Predictions of a model fitted to DFT for real and hypothetical materials (not first-principles results)

[ML-r2SCAN+SOC] trigonal F6HfLiTl [P-31c, #163]: valence spin splitting = 0.00 meV
[ML-r2SCAN+SOC] tetragonal F13KLa4 [I-4, #82]: valence spin splitting = 1.73 meV
[ML-r2SCAN+SOC] KGa3Cl8 [C2/m]: valence spin splitting = 0.00 meV
[ML-r2SCAN+SOC] orthorhombic BiCs2I5O15 [Aem2, #39]: valence spin splitting = 1.26 meV
[ML-r2SCAN+SOC] trigonal CdCl6InRb [P-31c, #163]: valence spin splitting = 0.00 meV
[ML-r2SCAN+SOC] triclinic C12H19NO3 [P1, #1]: valence spin splitting = 0.01 meV
[ML-r2SCAN+SOC] rhombohedral BiO14Sb3Ti4 [R3c, #161]: valence spin splitting = 2.52 meV
[ML-r2SCAN+SOC] tetragonal GdHfNO2 [I4/mmm, #139]: valence spin splitting = 0.00 meV
[ML-r2SCAN+SOC] tetragonal IMg4NaTe4 [I-4, #82]: valence spin splitting = 0.38 meV
[ML-r2SCAN+SOC] monoclinic Ge13H14N5 [P2_1, #4]: valence spin splitting = 3.49 meV
[ML-r2SCAN+SOC] rhombohedral Se3Tl [R-3, #148]: valence spin splitting = 0.00 meV
[ML-r2SCAN+SOC] orthorhombic Al8Ga2P5Sb5 [Amm2, #38]: valence spin splitting = 0.10 meV